{"formula": "MgWO4", "sg": "P2/c", "case": "Ge on Mg's site, in the growth that favours it most", "xc": "ML-r2SCAN with HSE06 band edges", "remark": "further charges may be stable", "midgap formation energy [eV]": -0.8}
{"formula": "germanium-silicon-tellurium glass (32 at.% Ge, 52 at.% Si and 16 at.% Te)", "xc": "ML-DFT (r2SCAN)", "remark": "a learned potential made the glass", "static dielectric constant ε0": 18}
{"formula": "Al18.2Ti14.5La4.5O62.9 glass", "xc": "ML-r2SCAN with HSE06's shift", "remark": "a learned potential made the glass; this method failed a lab check", "predicted Tauc gap [eV]": 4.4}
{"formula": "Al5Th6F", "sg": "C2/m", "xc": "ML-DFT (PBEsol)", "bulk modulus K [GPa]": 75}
{"formula": "Fm-3m Pt(100) on P63/mmc ZrNi3(10-11), fit 4", "xc": "ML-r2SCAN+rVV10", "remark": "this method failed a lab check", "work of separation [J m-2]": 5.4}
{"formula": "WIn2NpLi5O12", "sg": "P1", "xc": "ML-DD-r2SCANH with spin-orbit coupling", "predicted band-gap energy [eV]": 3.3}
{"formula": "Nb2SrBa3O9", "sg": "P-3m1", "case": "neutral V_O, O-rich conditions", "xc": "ML-DFT (r2SCAN)", "formation energy E_f [eV]": 6.1}
{"formula": "CoCu7Si16Ni8", "sg": "Fm-3m", "xc": "ML-DFT (r2SCAN)", "room-temperature resistivity [μΩ·cm]": 17}
{"formula": "WTaC2", "sg": "Imm2", "case": "migration of the C vacancy, path: the easiest", "xc": "ML-r2SCAN on a learned potential's paths", "migration energy [eV]": 3.2}
{"formula": "Si24.2Hf7.6Zn6.1O47.2N14.9 glass", "xc": "ML-r2SCAN+rVV10", "remark": "a learned potential made the glass", "mass density [g/cm³]": 4.4}
{"formula": "Ga6ZrHf14N2 (100)", "sg": "C2/c", "xc": "ML-RPBE", "H adsorption energy (RPBE) [eV]": -1.0}
{"formula": "ScOCl (001)", "sg": "P4/nmm", "xc": "ML-r2SCAN+rVV10", "ionisation energy [eV]": 8.3}